Values estimated by a neural network for known or invented materials

Calculations on Sr$_3$P$_3$N$_7$ (P1) with ML-DFT-r2SCAN yield a vibrational free energy at 1000 K of -162 meV/atom.
Calculations on Cs2Mg3Tl2Ga3Co3Ru3 (P212121) with ML-DFT-r2SCAN yield a vibrational free energy at 1000 K of -444 meV/atom.
Calculations on Ca$_5$As$_4$Sb$_4$ (C2/m) with ML-DFT-r2SCAN yield a vibrational free energy at 1000 K of -450 meV/atom.
Calculations on the zirconium copper nickel phosphide Zr$_6$Cu$_6$Ni$_5$P$_{11}$ (I4/mmm) with ML-DFT-r2SCAN yield a vibrational free energy at 1000 K of -325 meV/atom.
Calculations on KNa$_2$Sc$_3$Sn$_3$O$_{12}$ (P2) with ML-DFT-r2SCAN yield a vibrational free energy at 1000 K of -226 meV/atom.
With ML-DFT-r2SCAN, we obtain for Mg$_4$ScTaCuO$_9$ (C2/c) a vibrational free energy at 1000 K of -188 meV/atom.
With ML-r2SCAN+rVV10, we obtain for Ag$_2$CdSiTe$_2$S$_2$ (Fmm2) a vibrational free energy at 1000 K of -466 meV/atom.
Calculations on PbSnTeO$_6$ (P$\bar{3}$1c) with ML-DFT-r2SCAN yield a vibrational free energy at 1000 K of -241 meV/atom.
With ML-DFT-r2SCAN, we obtain for Sc$_3$Ni$_4$Sn$_4$ intermetallic (I$\bar{4}$3m) a vibrational free energy at 1000 K of -412 meV/atom.
With ML-DFT-r2SCAN, we obtain for the copper germanide Cu$_9$Ge (I$\bar{4}$m2) a vibrational free energy at 1000 K of -394 meV/atom.
Calculations on the cesium potassium tin phosphide Cs$_3$K$_2$SnP$_3$ (Cmce) with ML-r2SCAN+rVV10 yield a vibrational free energy at 1000 K of -507 meV/atom.
Calculations on the potassium magnesium antimonide KMgSb (P4/nmm) with ML-r2SCAN+rVV10 yield a vibrational free energy at 1000 K of -446 meV/atom.